Machine-learning estimates for real and hypothetical materials (not first-principles results)

We ran ML-r²SCAN+rVV10 with HSE06 band edges on the point defect F_S in rhombohedral MoS2 [No. 160] (remark: further charges may be stable) and found that its (0/+1) level relative to the valence band maximum is 0.66 eV.
We ran ML-r²SCAN with HSE06 band edges on the point defect Fe_In in orthorhombic YInO3 [No. 62] (remark: further charges may be stable) and found that its (0/+1) level relative to the valence band maximum is 1.23 eV.